The (0001) surface of CsInW2O8 in P-3m1 was studied in ML-r²SCAN, where its ionization energy equals 6.64 eV.
The (11-20) surface of GaIn4As5 in R3m was studied in ML-r²SCAN, where its ionization energy equals 5.11 eV.
The (102) surface of MgAl2SnN4 in I-42m was studied in ML-r²SCAN, where its ionization energy equals 5.04 eV.
Within ML-r2SCAN+rVV10, the (102) surface of ordered In0.75Al0.25P in I-42m is found to have an ionization energy of 5.63 eV.